Cu vacancy migration in Cu5O15Ta4 (P-3m1) (ion charge: 2, path: the easiest) was studied in ML-r2SCAN on a learned potential's paths, where its migration barrier equals 1.3 eV.